ML-r2SCAN+rVV10 with HSE06 band edges predicts that a film of hexagonal YSi2 (10-10) on orthorhombic TaVO5 (100) (remark: this method failed a lab check) has a p-type SBH of 3.4 eV.
ML-r2SCAN+rVV10 with HSE06 band edges predicts that Pnnm NiSb2(110) on R-3m Al4C3(0001) (remark: this method failed a lab check) has a p-type SBH of 0.9 eV.
ML-r2SCAN+rVV10 with HSE06 band edges predicts that a film of cubic PdCu3 (111) on trigonal CaMg2N2 (0001) (remark: this method failed a lab check) has a p-type SBH of 0.9 eV.
ML-r2SCAN+rVV10 with HSE06 band edges predicts that Fd-3m ZrW2(111) on P-6m2 InSe(0001) (remark: this method failed a lab check) has a p-type SBH of 0.4 eV.